compound & symmetry & case & method & remark & result \\
\hline
Sr2Mg16Ga & R3m & - & ML-r2SCAN meta-GGA & - & enthalpy of formation -0.07 eV atom⁻¹ \\
SrIn5NiTe9Mo6 & P-42m, no. 111 & - & ML-r2SCAN meta-GGA & - & enthalpy of formation -0.34 eV atom⁻¹ \\
V2NiSrO7 & Pnma, no. 62 & (100) facet, from the bulk band edges & ML-HSE06 hybrid DFT & - & VBM depth below vacuum 8.36 eV \\
a-Si0.172B0.438N0.391:H (36 at.% H, mass density 1.950 g cm⁻³) & - & - & ML-r2SCAN+rVV10 & a learned potential made the glass & Young's modulus E 101 GPa \\
ZrRaSi3O9 & R3m, no. 160 & - & ML-r2SCAN meta-GGA & - & high-frequency dielectric constant 2.90 \\
MgP4Te5 & I-4, no. 82 & - & ML-r2SCAN meta-GGA & - & electronic contribution to the dielectric constant from r2SCAN 9.2 \\
a-Ta0.58Zr0.35Ti0.07Ox & - & - & ML-r2SCAN+rVV10 & a learned potential made the glass & formation energy E_f -3.25 eV atom⁻¹ \\
AlSbTe3 & P21/m, no. 11 & - & ML-r2SCAN+rVV10 & - & shear modulus μ 11.6 GPa \\
rhombohedral RbErS2(10-11) contacted by rhombohedral As(0001) & - & - & ML-r2SCAN+rVV10 with HSE06 band edges & this method failed a lab check; 4f levels left out & Ec − EF at the interface 1.51 eV \\
AsTe2 & C2/m, no. 12 & - & ML-rev-vdW-DF2 & - & enthalpy of formation 0.04 eV atom⁻¹ \\
NbZr3Te9 & P-4, no. 81 & - & ML-r2SCAN+D4 & - & bulk modulus B 31.3 GPa \\
Mg30Pt17Ag2 & P-4m2 & - & ML-r2SCAN meta-GGA & - & predicted bandgap energy 0.00 eV \\
Ac2NI3 & C2/m, no. 12 & carbon substitutional on nitrogen & ML-HSE06 hybrid DFT & further charges may be stable & (0/-) defect level above the top of the valence band 1.63 eV \\
C6H4Ag2N8 & Pna21, no. 33 & - & ML-HSE06 hybrid DFT & - & predicted bandgap energy 3.57 eV \\
cubic LaH2(110)/monoclinic V2Se9(110) interface & - & - & ML-r2SCAN+rVV10 & this method failed a lab check & work of separation 2.09 J/m^2 \\
Pd2Co & Pnnm & (110) surface & ML-RPBE & - & ΔE_S (RPBE) -1.34 eV \\
P-4m2 AlInAs2(100) [zincblende (110)] on Fd-3m Si(100) & - & - & ML-r2SCAN+rVV10 with HSE06 band edges & - & Ev(film) - Ev(substrate) -0.25 eV \\
film of amorphous P0.7Hf0.3O2.35 on 4H-SiC & - & - & ML-r2SCAN with hybrid band edges & a learned potential made the glass; this method failed a lab check & conduction band offset (insulator relative to the semiconductor) 3.55 eV \\
Rb8S & I4/m, no. 87 & (100) facet & ML-r2SCAN meta-GGA & - & work function φ 1.99 eV \\
In0.4375Ga0.5625As0.9375Sb0.0625/AlxGa1−xAs (x = 0.625) heterojunction, strained to InP (110) & - & - & ML-HSE06+SOC & this method failed a lab check & Ev(first layer) - Ev(second layer) 0.28 eV \\
Cd2Li4P2Se & P-3m1, no. 164 & neutral selenium vacancy defect, at the Se-rich extreme & ML-r2SCAN meta-GGA & - & defect formation enthalpy ΔHf 4.82 eV \\
body-centered cubic molybdenum & - & dilute-limit Ta incorporation & ML-r2SCAN meta-GGA & - & dissolution energy from the elemental solute -0.67 eV \\
Rh3Mg2O8 & C2/m, no. 12 & (10-1) facet & ML-RPBE & - & ΔE_O (RPBE) 2.22 eV \\
Pt(111) bonded to Zr-terminated 211 MAX-structured Zr2SnC(0001) & - & - & ML-r2SCAN+rVV10 & this method failed a lab check & work of separation 5.87 J/m^2 \\
Co2P3O10 & P-1 & - & ML-r2SCAN+U & - & effective mass of holes 12.8 m₀ \\
RuAl(110) bonded to Al-terminated 211 MAX-structured Ta2AlC(0001) & - & - & ML-r2SCAN+rVV10 & this method failed a lab check & work of separation 4.21 J/m^2 \\
AgAsS3 & Pnma & S vacancy, in the growth that favours it most & ML-r2SCAN+rVV10 with HSE06 band edges & further charges may be stable & defect formation enthalpy with the Fermi energy at midgap 0.69 eV \\
C4H16Br6N2Si & Pnnm, no. 58 & - & ML-r2SCAN+rVV10 & - & effective mass of holes 4.2 m₀ \\
Cs2Te3 & Pnma & - & ML-HSE06 hybrid DFT & - & predicted bandgap energy 1.43 eV \\
TaN(11-20) [P-6m2]/tetragonal BaO2(001) interface & - & - & ML-r2SCAN+rVV10 & this method failed a lab check & work of separation 3.99 J/m^2 \\
BeMg2HgSe4 & I-42m, no. 121 & - & ML-r2SCAN+rVV10 & - & r2SCAN-BTE orientationally averaged lattice thermal conductivity at 300 K in the isotopically pure limit 3.22 W m-1 K-1 \\
AlZn2LiS4 & Pmn21, no. 31 & (110) facet & ML-r2SCAN meta-GGA & - & VBM depth below vacuum 6.47 eV \\